The numbers that follow are not calculations or measurements: all are machine-learned estimates of what the specified method would give. Some random noise has been added.

For the best-site segregation energy of interstitial O at an interface site in the IrSi/Si(110) stack (remark: an idealized interface), estimated r2SCAN yields -0.4 eV.
Our estimated r2SCAN estimate of the interfacial dopant segregation energy for one Te atom in place of a host Si atom in the interfacial region of TiB2/Si(111) (remark: an idealized interface) is -2.3 eV.
Modelling the MoN/Si(001) interface with a substitutional P atom (remark: an idealized interface) with estimated r2SCAN, one finds that the minimum segregation energy (interface minus semiconductor interior, at the most favourable site) is -1.3 eV.
The table lists the estimated r2SCAN minimum segregation energy (interface minus semiconductor interior, at the most favourable site) for a single Pt interstitial at the plane of contact between Ti and SiGe(110) (remark: an idealized interface) as -2.7 eV.
